formula	space group	system	method	remark	result
Ni3B(011) on top of TeO2(110)	-	-	ML-r2SCAN+rVV10 with HSE06 band edges	this method failed a lab check	Schottky barrier height for electrons 2.09 eV
C13H13FN2O3	P1	-	ML-HSE06 hybrid DFT	-	estimated energy gap 4.08 eV
melt-quenched amorphous (In2O3)0.199(SiO2)0.384(Al2O3)0.171(GeO2)0.247	-	-	ML-r2SCAN+rVV10	a learned potential made the glass	mass density (ρ) 4.18 g/cc
Fm-3m SrCl2(110) on R-3m NaLuS2(10-14)	-	-	ML-r2SCAN+rVV10 with HSE06 band edges	-	valence band discontinuity ΔEv (positive if higher in SrCl2) -2.25 eV
DyNi7Al5	Imm2	-	ML-r2SCAN meta-GGA	-	bulk modulus B 157 GPa
BeGe4Se9	P4_2/mnm	(1 0 1) slab	ML-r2SCAN meta-GGA	-	E_surf 0.23 J m-2
Ti5AlN2	I4/mcm	(110) surface	ML-r2SCAN meta-GGA	-	E_surf 2.35 J m-2
P4/mmm CoPt(101) on P42/mnm SnO2(110)	-	-	ML-r2SCAN+rVV10 with HSE06 band edges	this method failed a lab check	Schottky barrier height for electrons 0.03 eV
PtTeS4	C2/m	Pt_Te center, defect formation energy minimized over growth conditions	ML-r2SCAN+rVV10 with HSE06 band edges	further charges may be stable	formation energy for EF in the middle of the band gap 0.06 eV
CsRbAl2As2O7	Imm2	-	ML-HSE06 hybrid DFT	-	estimated energy gap 5.18 eV
Ti7Te12	P-1	-	ML-r2SCAN+rVV10	-	E_f -0.84 eV atom⁻¹
Ba2SrSi5As6O30	P2_1/m	-	ML-r2SCAN meta-GGA	-	bulk modulus B 75 GPa
In0.75Ga0.25As/Zn0.875Mg0.125Se heterojunction, (001) orientation, at the in-plane lattice constant of GaAs	-	-	ML-HSE06 + spin-orbit coupling	this method failed a lab check	valence band discontinuity ΔEv (positive if higher in In0.75Ga0.25As) 1.24 eV
Ni3Ga4	R-3m	Ni and Ga on each other's sites, charge: 0	ML-r2SCAN meta-GGA	-	formation energy of a close antisite pair 1.46 eV
KPt2Se3	P-3m1	(0001) slab	ML-r2SCAN+rVV10	-	valence band maximum below the vacuum level 3.60 eV
NiTi/a-HfO2, interfacial oxygen 7 nm⁻²	-	-	ML-r2SCAN meta-GGA	a learned potential made the glass; this method failed a lab check	WF_eff 3.86 eV
Sn/a-HfSiO4	-	-	ML-r2SCAN meta-GGA	a learned potential made the glass; this method failed a lab check	WF_eff 4.39 eV
Rb(NH3)2Bi	C2/c	-	ML-r2SCAN+rVV10	-	estimated energy gap 1.44 eV
Ca2PtSnO6	P2_1/c	Li_Ca center	ML-HSE06 hybrid DFT	further charges may be stable	transition level ε(0/−) measured from the VBM 0.31 eV
melt-quenched amorphous (Ga2O3)0.342(HfO2)0.577(PbO)0.081	-	-	ML-r2SCAN with HSE06's shift	a learned potential made the glass; this method failed a lab check	estimated Tauc gap 4.46 eV
amorphous La88Mo7Si5 oxynitride with 35% N	-	-	ML-r2SCAN meta-GGA	a learned potential made the glass	total dielectric constant (electronic + ionic) 27.6
SrHf0.75Ti0.25O3/CaZr0.25Ti0.75O3 heterojunction, (001) orientation, at the in-plane lattice constant of LaAl0.25In0.75O3	-	-	an ML model of a dielectric-dependent hybrid + spin-orbit coupling	this method failed a lab check	valence band discontinuity ΔEv (positive if higher in SrHf0.75Ti0.25O3) -0.28 eV
Ti3V2InGe	Imma	-	ML-r2SCAN meta-GGA	-	estimated energy gap 0.00 eV
ScPd2Ga/3C-SiC(110) Schottky contact	-	-	ML-r2SCAN with HSE06 band edges	this method failed a lab check	Schottky barrier height for electrons 0.68 eV
melt-quenched amorphous (TiO2)0.51(SiO2)0.37(MgO)0.12	-	-	an ML model of a learned potential	-	mass density (ρ) 3.25 g/cc
In2Hf5Ti17O48	P1	-	ML-HSE06 hybrid DFT	-	E_f -3.11 eV atom⁻¹
SnAl4	I4/mmm	(3 0 1) slab	ML-r2SCAN meta-GGA	-	work function φ 4.12 eV
Ge2As2Te5(0001)/AgScO2(01-12) interface, coincidence cell 2	-	-	ML-r2SCAN+rVV10 with HSE06 band edges	-	valence band discontinuity ΔEv (positive if higher in Ge2As2Te5) 1.26 eV
MnMo2In3	Cmmm	-	ML-r2SCAN meta-GGA	-	bulk modulus B 117 GPa
HfTi/a-HfO2	-	-	ML-r2SCAN meta-GGA	a learned potential made the glass; this method failed a lab check	WF_eff 3.55 eV
AuIn6Ge2O9	C2/m	-	ML-r2SCAN+rVV10	-	G 43.5 GPa
C8H6S2	P2_1/c	-	ML-HSE06 hybrid DFT	-	estimated energy gap 3.55 eV